Within an ML model of a dielectric-dependent hybrid + SOC, KTaO3/CaTiO3 on SrSnO3(001) (remark: this method failed a lab check) is found to have a valence band offset ΔE<sub>v</sub> (positive if lower in CaTiO<sub>3</sub>) of -0.16 eV.